CrGe (chromium monogermanide) [Pnma], (011) slab
functional: ML-r2SCAN
vacuum work function: 4.49 eV

KScO2 [R-3m], 300 K
functional: ML-r²SCAN+rVV10
κ_L (isotopically pure): 11.7 W/mK

(102)-oriented U2ZnSb4 surface [P-4m2]
functional: ML-r²SCAN+rVV10
E_surf: 1.01 J/m2

Y3Ti2B4N3 [I4/m]
functional: ML-r2SCAN
shear modulus: 147 GPa

Mg3La on amorphous Al2O3
functional: ML-r2SCAN
remark: a learned potential made the glass; this method failed a lab check
effective work function of the metal on the dielectric: 3.38 eV

(010)-oriented Ca2Au2O5 surface [Ima2]
functional: an ML model of the study of adsorption in HSE06 (starting from r²SCAN's structures)
hybrid-DFT (HSE06) adsorption energy for *H: -1.66 eV

a-Hf–Ag–Se (34 at.% Hf, 25 at.% Ag and 41 at.% Se)
functional: ML-r²SCAN+rVV10
remark: a learned potential made the glass
formation energy per atom (E_form): -0.73 eV/atom

HfMoC2 [Imm2]
functional: ML-r2SCAN
plasma frequency ω_p: 2.42 eV